Surrogate-model predictions

ML-predicted r2SCAN+rVV10 run on Fm-3m HoTe(100) grown on P6_3/mmc Ru2B3(10-10) finished: work of separation = 2.25 J/m²